Approximate values: calculated results with some random noise added.

Estimated migration barrier along [0 1 0] for interstitial He diffusion in β-gallium sesquioxide (q = 0) (approximate HSE06 hybrid DFT): about 0.5 eV.
The approximate HSE06 hybrid DFT value of the (0 0 1) in-plane migration barrier for interstitial Co diffusion in rhombohedral lithium metatantalate (q = +1, unpaired electrons: 2) is about 0.78 eV.
The table lists the approximate HSE06 hybrid DFT three-dimensional migration energy for interstitial Ca diffusion in gallium monoarsenide (q = +2) as 1.60 eV.
Density functional theory with approximate HSE06 hybrid DFT puts the migration barrier along [0 0 1] for interstitial Ga diffusion in zircon-type ZrSiO4 (q = +1) at about 0.19 eV.
For interstitial Ge diffusion in zinc monoselenide (q = +2), the three-dimensional migration energy at the approximate r2SCAN meta-GGA level of theory is 1.16 eV.
Going by approximate r2SCAN meta-GGA, the three-dimensional migration energy for vacancy-assisted diffusion of substitutional In on Ta sites in bcc elemental tantalum should be about 1.4 eV.
Within approximate HSE06 hybrid DFT, the three-dimensional migration energy for vanadium migration by the interstitial mechanism in ZnTe (F-43m, zinc-blende, charge 0, unpaired electrons: 3) (remark: The search reached its limit of time before it had tried every likely hop, so a lower path is likelier than usual; In r2SCAN, at the highest saddle, a mostly filled level lies 0.31 eV above the host's conduction edge, so with that method's gap the defect may not hold this charge there; If the spin changes on the way, to 5 unpaired electrons, the barrier in r2SCAN could be as low as 0.73 eV; If the spin changes on the way, to 5 unpaired electrons, the barrier in HSE06 could be as low as 0.82 eV) comes to about 0.82 eV.
Approximate HSE06 hybrid DFT predicts the three-dimensional migration energy for vacancy-assisted diffusion of substitutional As on P sites in indium monophosphide (q = -1) to be 2.23 eV.
In the case of interstitial W diffusion in indium monophosphide (q = +1, unpaired electrons: 1) (remark: The search reached its limit of time before it had tried every likely hop, so a lower path is likelier than usual; If the spin changes on the way, to 3 unpaired electrons, the barrier in r2SCAN could be as low as 0.95 eV; If the spin changes on the way, to 3 unpaired electrons, the barrier in HSE06 could be as low as 0.78 eV), the three-dimensional migration energy from approximate HSE06 hybrid DFT is 0.84 eV.
The table lists the approximate HSE06 hybrid DFT migration barrier along [0 0 1] for interstitial Mo diffusion in zircon-type ZrSiO4 (q = +2, unpaired electrons: 2) as about 0.95 eV.
[approximate HSE06 hybrid DFT] The three-dimensional migration energy for interstitial Al diffusion in cadmium(II) telluride (q = +1) is 0.31 eV.
The approximate r2SCAN meta-GGA number for the three-dimensional migration energy of interstitial Zn diffusion in elemental silicon (q = 0) is 0.7 eV.
In the approximate r2SCAN meta-GGA description of vacancy-assisted diffusion of substitutional As on P sites in gallium monophosphide (q = -1), the three-dimensional migration energy is about 2.57 eV.
The table lists the approximate r2SCAN meta-GGA three-dimensional migration energy for W migration by the interstitial mechanism in InP (F-43m, zinc-blende, charge +1, unpaired electrons: 1) (remark: The search reached its limit of time before it had tried every likely hop, so a lower path is likelier than usual; If the spin changes on the way, to 3 unpaired electrons, the barrier in r2SCAN could be as low as 0.95 eV; If the spin changes on the way, to 3 unpaired electrons, the barrier in HSE06 could be as low as 0.78 eV) as about 1.28 eV.
Approximate HSE06 hybrid DFT predicts the migration barrier along [0 1 0] for interstitial S diffusion in β-gallium sesquioxide (q = 0) to be 0.28 eV.
The table lists the approximate r2SCAN meta-GGA three-dimensional migration energy for interstitial Li diffusion in fluorite-type calcium difluoride (q = +1) as about 1.30 eV.
Applied to vacancy-assisted diffusion of substitutional S on O sites in tetragonal tin(II) oxide (q = +2), approximate HSE06 hybrid DFT gives the (0 0 1) in-plane migration barrier as about 0.63 eV.
The three-dimensional migration energy that approximate HSE06 hybrid DFT assigns to interstitial F diffusion in rhombohedral lanthanum aluminium oxide (q = -1) is about 1.2 eV.
